Estimates for ideal, clean interfaces

According to surrogate r2SCAN+rVV10, tetragonal Nb$_5$Ge$_3$(211)/rhombohedral NaLuS$_2$(0001) (remark: this method failed a lab check: work of separation) has a work of interfacial separation of 0.9 J m-2.
According to surrogate r2SCAN+rVV10, Pt(001)/MgWO$_4$($\bar{1}$11) (remark: this method failed a lab check: a work of adhesion's change between two substrates) has a work of separation (WoS) of 0.9 J m-2.
At the surrogate r2SCAN+rVV10 level, P63/mmc Ti2AlN(0001) on I4/mcm Ir3Si(110) shows a work of interfacial separation of 6.5 J m-2.
According to surrogate r2SCAN+rVV10, Fm-3m Ag(100) on F-43m TbNiSb(100) (remark: this method failed a lab check: work of separation) has a work of interfacial separation of 1.9 J m-2.
According to surrogate r2SCAN+rVV10, cubic ScAl$_3$(110)/hexagonal perovskite Ba$_5$Nb$_4$O$_{15}$(0001) (remark: this method failed a lab check: work of separation) has a work of interfacial separation of 1 J m-2.
According to surrogate r2SCAN+rVV10, Fd-3m LiZn(100) on Amm2 KNbO3(010) (remark: this method failed a lab check: work of separation) has a work of interfacial separation of 1 J m-2.
At the surrogate r2SCAN+rVV10 level, zircon-type CaCrO$_4$(100)/hexagonal AlN(10$\bar{1}$0) shows a work of interfacial separation of 0.9 J m-2.
At the surrogate r2SCAN+rVV10 level, cubic NbO(100)/tetragonal TaP(101) shows a work of interfacial separation of 3.7 J m-2.
At the surrogate r2SCAN+rVV10 level, P42/mnm MgF2(110) on F-43m ScNiBi(110) shows a work of interfacial separation of 1.1 J m-2.
At the surrogate r2SCAN+rVV10 level, orthorhombic ScSi(111)/hexagonal Hf$_3$Al$_3$C$_5$(0001) shows a work of interfacial separation of 2.2 J m-2.
At the surrogate r2SCAN+rVV10 level, P213 RhSi(100) on I4/m Ti4O5(001) shows a work of interfacial separation of 2.4 J m-2.
According to surrogate r2SCAN+rVV10, Ni(111)/GaN(10$\bar{1}$0) (remark: this method failed its lab check) has a work of separation (WoS) of 2.6 J m-2.
At the surrogate r2SCAN+rVV10 level, Fd-3m ZrMo2(100) on P4/nmm CaHCl(001) (remark: this method failed a lab check: work of separation) shows a work of interfacial separation of 0.7 J m-2.
At the surrogate r2SCAN+rVV10 level, tetragonal VNi$_3$(112)/cubic CdF$_2$(111) (remark: this method failed a lab check: work of separation) shows a work of interfacial separation of 1.3 J m-2.
At the surrogate r2SCAN+rVV10 level, cubic SrTiO$_3$(100)/monoclinic Sc$_2$Si$_2$O$_7$(110) shows a work of interfacial separation of 1.3 J m-2.
According to surrogate r2SCAN+rVV10, face-centered cubic Al(100)/tetragonal BaWO$_4$(001) (remark: this method failed a lab check: work of separation) has a work of interfacial separation of 0.6 J m-2.
At the surrogate r2SCAN+rVV10 level, L12 Ni$_3$Si(111)/D0a Cu$_3$Al(001) shows a work of interfacial separation of 3.9 J m-2.
At the surrogate r2SCAN+rVV10 level, cubic YPt$_3$(100)/cubic RbF(100) (remark: this method failed a lab check: work of separation) shows a work of interfacial separation of 1 J m-2.
According to surrogate r2SCAN+rVV10, tetragonal V$_3$B$_2$(100)/CuAu-type NbIr(101) has a work of interfacial separation of 4.9 J m-2.
According to surrogate r2SCAN+rVV10, Bi(0001)/tetragonal zirconia-type ZrO$_2$(001) (remark: this method failed a lab check: a work of adhesion's change between two substrates) has a work of separation (WoS) of 0.3 J m-2.
At the surrogate r2SCAN+rVV10 level, cubic ScPd$_3$(111)/Cu3Au-type HfIr$_3$(111) shows a work of interfacial separation of 4.9 J m-2.
According to surrogate r2SCAN+rVV10, Ta(110)/B-terminated ScB$_2$(0001) (remark: this method has passed no lab check, and failed one on pairs that react) has a work of separation (WoS) of 7.7 J m-2.
At the surrogate r2SCAN+rVV10 level, Cd(0001)/YOF(0001) (remark: this method failed a lab check: a work of adhesion's change between two substrates) shows a work of separation (WoS) of 0.4 J m-2.
At the surrogate r2SCAN+rVV10 level, Pnma Sr2Sn(001) on P4/nmm PrOBr(001) shows a work of interfacial separation of 0.4 J m-2.
According to surrogate r2SCAN+rVV10, tetragonal TiSb$_2$(101)/C11b TaNi$_2$(112) has a work of interfacial separation of 3.1 J m-2.
At the surrogate r2SCAN+rVV10 level, C2/c NdB3O6(10-1) on P4/nmm LaSF(101) shows a work of interfacial separation of 0.7 J m-2.
According to surrogate r2SCAN+rVV10, Cmcm CaSO4(010) on F-43m BAs(100) has a work of interfacial separation of 0.6 J m-2.
According to surrogate r2SCAN+rVV10, hexagonal Re(10$\bar{1}$0)/monoclinic TaSb$_2$(001) has a work of interfacial separation of 4 J m-2.
According to surrogate r2SCAN+rVV10, monoclinic ZrTe$_3$(001)/orthorhombic CoB(210) has a work of interfacial separation of 1 J m-2.
At the surrogate r2SCAN+rVV10 level, Sb(0001) on Bi2O3(010) (bismite structure) (remark: this method failed a lab check: a work of adhesion's change between two substrates) shows a work of separation (WoS) of 0.3 J m-2.
According to surrogate r2SCAN+rVV10, β-Co(110)/TaN(10$\bar{1}$1) [P$\bar{6}$2m] has a work of interfacial separation of 3.3 J m-2.
At the surrogate r2SCAN+rVV10 level, Bi(0001)/CdF$_2$(110) (remark: this method failed a lab check: a work of adhesion's change between two substrates) shows a work of separation (WoS) of 0.5 J m-2.